Values estimated by a neural network.

ML-r²SCAN run on monoclinic AsBe₂P₃Si₂ (C2, No. 5) finished: valence-band separation Ev1 − Ev2 = 0.01 eV
ML-r2SCAN+rVV10 run on rhombohedral Fr₉Pa₃Se₁₄Si₂ (R3m, No. 160) finished: valence-band separation Ev1 − Ev2 = 0.49 eV
ML-r²SCAN run on monoclinic AlKO₅S (C2/c, No. 15) finished: valence-band separation Ev1 − Ev2 = 0.14 eV
ML-r2SCAN+rVV10 run on orthorhombic Cs₂S₄ZnZr (Fddd, No. 70) finished: valence-band separation Ev1 − Ev2 = 0.00 eV
ML-r²SCAN run on Cd8Ga8BiP7S8 (P1) finished: valence-band separation Ev1 − Ev2 = 0.14 eV
ML-r²SCAN run on Zr3SiO8 (I-42m) finished: valence-band separation Ev1 − Ev2 = 0.02 eV
ML-r²SCAN run on monoclinic AgF₅LaLi (C2/c, No. 15) finished: valence-band separation Ev1 − Ev2 = 0.00 eV
ML-r²SCAN run on monoclinic manganese(III) chloride (C2/c, No. 15) finished: valence-band separation Ev1 − Ev2 = 0.15 eV